Calculated results with some random noise added

approximate r2SCAN gives Re(Ta) diffusing via V(Ta) in Ta (Im-3m) (bcc) a migration barrier (in all three dimensions) of 1.83 eV.
approximate HSE06 gives the 1NN complex of Ge substituting for La with Ge on the La sublattice in hexagonal La2O3 a neutral binding energy of 1.7 eV.